Approximate values: calculated results with some random noise added.

Approximate r2SCAN+rVV10 with HSE06 band edges | monoclinic Pb₂O₃(10-1)/rock-salt MgO(100) | conduction band lineup (Pb₂O₃ measured from MgO) | about -4.78 eV
The value we adopt for the approximate r2SCAN+rVV10 with HSE06 band edges conduction band lineup (SiC measured from Te) of SiC(110) (F-43m)/trigonal Te(10-10) is 0.3 eV.
With exchange and correlation described by approximate r2SCAN+rVV10 with HSE06 band edges, the conduction band lineup (KMgH₃ measured from Mg₂Si) for perovskite KMgH₃(110)/β-Mg₂Si(111) is 0.2 eV.
For a system consisting of cubic BaO(100)/cubic CdTe(110), the approximate r2SCAN+rVV10 with HSE06 band edges conduction band lineup (BaO measured from CdTe) is 1.5 eV.
For reference, the approximate r2SCAN+rVV10 with HSE06 band edges conduction band lineup (SrHfO₃ measured from MgO) for Pnma SrHfO3(010) on Fm-3m MgO(100) is about -1.37 eV.
[approximate r2SCAN+rVV10 with HSE06 band edges] The conduction band lineup (Ba₂PCl measured from Ag₂O) for R-3m Ba2PCl(10-14) on Pn-3m Ag2O(100) is 1.44 eV.
With approximate r2SCAN+rVV10 with HSE06 band edges, the conduction band lineup (Nb₂O₅ measured from SiO₂) for monoclinic Nb₂O₅(111)/SiO₂(110) (I-42d) is -2.40 eV.
Within the approximate r2SCAN+rVV10 with HSE06 band edges approximation, the conduction band lineup (Ag₂BaSnSe₄ measured from ZnSe) for orthorhombic Ag₂BaSnSe₄(010)/cubic ZnSe(111)A takes the value about -0.30 eV.
With the approximate r2SCAN+rVV10 with HSE06 band edges functional, the conduction band lineup (SrZn₂P₂ measured from Mg₂Si) for trigonal SrZn₂P₂(0001)/β-Mg₂Si(111) works out to 0.33 eV.
The approximate r2SCAN+rVV10 with HSE06 band edges conduction band lineup (Ca₃PN measured from C) for Pm-3m Ca3PN(110) on Fd-3m C(111) is about -1.22 eV.
Approximate r2SCAN+rVV10 with HSE06 band edges predicts the conduction band lineup (BaTiO₃ measured from InSb) for rhombohedral BaTiO₃(11-20)/cubic InSb(110) to be 0.56 eV.
Question: For P41212 TeO2(110) on P-3m1 SrMg2As2(0001), what is the conduction band lineup (TeO₂ measured from SrMg₂As₂) in approximate r2SCAN+rVV10 with HSE06 band edges? Answer: 0.4 eV.
Note that the approximate r2SCAN+rVV10 with HSE06 band edges conduction band lineup (BN measured from MoS₂) for P63/mmc BN(0001) on P63/mmc MoS2(0001) is about 3.44 eV.
